Estimated by a model fitted to DFT

Crystal & Theory & Remark & Work of separation [J m-2] \\
\hline
R-3 Pd20Te7(01-12) on P4/nmm LaSF(101) & ML-predicted r2SCAN+rVV10 & this method failed a lab check: work of separation & 1.07 \\
Cmcm Hf3AlN(001) on Pm-3m Pd3Sn(110) & ML-predicted r2SCAN+rVV10 & - & 4.12 \\
I-42d AgInS2(101) on P3m1 CuScS2(11-20) & ML-predicted r2SCAN+rVV10 & - & 0.89 \\
Ir(111)/CrB-type NbB(111) interface & ML-predicted r2SCAN+rVV10 & this method has passed no lab check, and failed one on pairs that react & 5.19 \\
Fm$\bar{3}$m VN(100)/Cmcm CrB(111) interface & ML-predicted r2SCAN+rVV10 & - & 2.09 \\
CoAl(110)/MoSi-terminated A15-type Mo$_{3}$Si(001) interface & ML-predicted r2SCAN+rVV10 & this method has passed no lab check, and failed one on pairs that react & 4.06 \\
Pm$\bar{3}$m ErMg(100)/Fd$\bar{3}$m ZrW$_{2}$(100) interface & ML-predicted r2SCAN+rVV10 & - & 3.85 \\
Al(001)/CuAl2-type Ta$_{2}$B(101) interface & ML-predicted r2SCAN+rVV10 & this method has passed no lab check, and failed one on pairs that react & 4.05 \\
P6/mmm TaB2(10-11) on Cmcm NiB(010) & ML-predicted r2SCAN+rVV10 & - & 3.17 \\
P6$_{3}$/mmc Pt$_{2}$B(0001)/C2/c BiO$_{2}$(100) interface & ML-predicted r2SCAN+rVV10 & this method failed a lab check: work of separation & 0.92 \\
Re(0001) on MoB2(10−14) (rhombohedral MoB2 structure) & ML-predicted r2SCAN+rVV10 & this method has passed no lab check, and failed one on pairs that react & 4.42 \\
Fm$\bar{3}$m Co$_{2}$MnSi(111)/R$\bar{3}$m RbSmO$_{2}$(10$\bar{1}$4) interface & ML-predicted r2SCAN+rVV10 & this method failed a lab check: work of separation & 1.55 \\
Fm-3m HfN(100) on Fd-3m LuIr2(100) & ML-predicted r2SCAN+rVV10 & - & 3.16 \\
Pm$\bar{3}$m TiRu(111)/Fm$\bar{3}$m CeO$_{2}$(111) interface & ML-predicted r2SCAN+rVV10 & this method failed a lab check: work of separation & 2.51 \\
P6$_{3}$/mmc Lu(0001)/Immm Ti$_{3}$B$_{4}$(001) interface & ML-predicted r2SCAN+rVV10 & - & 2.87 \\
Cmcm ZrSi$_{2}$(001)/Im$\bar{3}$m Na(100) interface & ML-predicted r2SCAN+rVV10 & - & 0.99 \\
Imma MgB$_{7}$(010)/Pnma LaScO$_{3}$(001) interface & ML-predicted r2SCAN+rVV10 & - & 2.18 \\
Pnma YF$_{3}$(010)/R$\bar{3}$m LiRhO$_{2}$(0001) interface & ML-predicted r2SCAN+rVV10 & - & 0.38 \\
F$\bar{4}$3m BeSe(110)/Fdd2 Ag$_{2}$O$_{3}$(010) interface & ML-predicted r2SCAN+rVV10 & - & 3.23 \\
Pm$\bar{3}$m CuAu$_{3}$(111)/P3$_{2}$21 SiO$_{2}$(10$\bar{1}$0) interface & ML-predicted r2SCAN+rVV10 & this method failed a lab check: work of separation & 1.65 \\
I4/mmm NbPd3(001) on I41/amd WB(001) & ML-predicted r2SCAN+rVV10 & - & 4.89 \\
Nb(110)/Mg-terminated cubic perovskite-type KMgF$_{3}$(001) interface & ML-predicted r2SCAN+rVV10 & this method failed a lab check: a work of adhesion's change between two substrates & 0.61 \\
Pm$\bar{3}$m Ba$_{3}$SnO(110)/P6$_{3}$/mmc Er(0001) interface & ML-predicted r2SCAN+rVV10 & - & 0.95 \\
Fm-3m HgPo(110) on F-43m InAs(110) & ML-predicted r2SCAN+rVV10 & this method failed a lab check: work of separation & 0.97 \\